Properties predicted by machine learning for materials that may not exist (not first-principles results):

We ran ML-r2SCAN on tetragonal Au$_{6}$Ga$_{9}$La$_{2}$Rh$_{12}$Zr$_{3}$ (P4/mmm) and found that its reflectivity for light of wavelength 633 nm is 55 %.
We ran ML-r2SCAN on monoclinic Ba$_{3}$RuO$_{6}$ (barium ruthenium oxide) (P2$_{1}$/c) and found that its speed of longitudinal sound waves is 4.6 km/s.
When ZnSe (110) [F$\bar{4}$3m] contacted by Bi$_{4}$Se$_{3}$ (0001) [R$\bar{3}$m] is calculated with ML-r2SCAN+rVV10 with HSE06 band edges (remark: this method failed a lab check), the hole Schottky barrier is 1.5 eV.
When orthorhombic As$_{4}$Be$_{8}$CdNi$_{12}$Rb (Pmmm) is calculated with ML-r2SCAN, the speed of longitudinal sound waves is 4.7 km/s.
When Mn4Be2Zn9Mo6 (I4/mmm) is calculated with ML-r2SCAN, the Young's modulus (Y) is 202 GPa.
We ran ML-r2SCAN+rVV10 with HSE06 band edges on Fd-3m Lu2Ti2O7(110) on I-43d Bi4Si3O12(110) and found that its conduction band offset (Lu$_{2}$Ti$_{2}$O$_{7}$ relative to Bi$_{4}$Si$_{3}$O$_{12}$) is -0.8 eV.
We ran ML-r2SCAN on triclinic YPt$_{2}$GaSi (yttrium platinum gallium silicide) (P1) and found that its T$_{vis}$ of a 10 nm film is 36 %.
We ran ML-r2SCAN+rVV10 and r2SCAN on monoclinic Ba$_{3}$Sb$_{2}$Se$_{4}$ (C2/c) and found that its max. polar LO freq. is 210 cm-1.